Predictions of a model fitted to DFT for real and hypothetical materials (not simulated directly).

When a-Ge–Al–Y–O (23 at.% Ge, 10.6 at.% Al, 1.8 at.% Y and 64.6 at.% O) is calculated with ML-r2SCAN meta-GGA (remark: a learned potential made the glass), the energy of formation is -2.5 eV atom⁻¹.
When a-SiTeSe (atomic ratio Si:Te:Se = 28:15:57) is calculated with ML-r2SCAN+D3 (remark: a learned potential made the glass), the energy of formation is -0.3 eV atom⁻¹.